Surrogate-model predictions

## zinc-blende GaAs, nearest-neighbour configuration of Ga at a site normally held by As and Li substituting for Ga
estimated HSE06 results
defect-pair binding energy for Ga_As(+1) + Li_Ga(-1) → Ga_As–Li_Ga(0): 1.43 eV

## BeO (P63mc), Ti migration by the interstitial mechanism, wurtzite, charge +2
ML-r2SCAN results
diffusion barrier: 1.68 eV